Q: What does ML-DFT-r2SCAN give for Ca6CrGaN7 (space group Pnma, no. 62)?
A: The largest magnetic moment from the spin density integrated over an atomic sphere is 0.89 μ_B.

Task: estimate the ML-r2SCAN+U result for NaNiAsS4 (space group Pna21, no. 33).
Answer: largest magnetic moment from the spin density integrated over an atomic sphere 1.24 μ_B

Task: estimate the ML-r2SCAN+U result for Y2Mg2Ru24O47 (space group Cm, no. 8).
Answer: largest magnetic moment from the spin density integrated over an atomic sphere 1.00 μ_B

Task: estimate the ML-DFT-r2SCAN result for Mn3Bi (space group Pmm2, no. 25).
Answer: largest magnetic moment from the spin density integrated over an atomic sphere 3.98 μ_B

Task: estimate the ML-DFT-r2SCAN result for CaIrOsO6 (space group P312, no. 149).
Answer: largest magnetic moment from the spin density integrated over an atomic sphere 0.80 μ_B

Task: estimate the ML-DFT-r2SCAN result for Co6AuIr4 (space group P-6m2, no. 187).
Answer: largest magnetic moment from the spin density integrated over an atomic sphere 2.09 μ_B

Task: estimate the ML-r2SCAN+U result for K2FeCl5 (space group Pnma, no. 62).
Answer: largest magnetic moment from the spin density integrated over an atomic sphere 4.05 μ_B

Task: estimate the ML-r2SCAN+U result for Mn2(SO4)3 (space group R-3, no. 148).
Answer: largest magnetic moment from the spin density integrated over an atomic sphere 3.87 μ_B